At the ML-G0W0 with spin-orbit coupling level, trigonal AlGeTe3 (P-31m) shows a predicted energy band gap of 1.55 eV.
At the ML-r2SCAN and r2SCAN+rVV10 level, tetragonal As4Ba4Ge (P4_2/nmc) shows a static relative permittivity of 18.8.
According to ML-r2SCAN+D3, amorphous As36Si64 (remark: a learned potential made the glass) has a predicted energy gap excluding band tails of 1.69 eV.
According to ML-r2SCAN+U, orthorhombic Ga2MnNbO6 (Pnnm) (remark: without LO-TO splitting) has an ω_max(Γ) of 821 cm^-1.